Estimates for ideal, clean interfaces

| formula | method | remark | W_sep [J m⁻²] |
|---|---|---|---|
| Cu3Al (001)/FeP2 (010) stack | surrogate r²SCAN+rVV10 | this method failed a lab check: work of separation | 2.31 |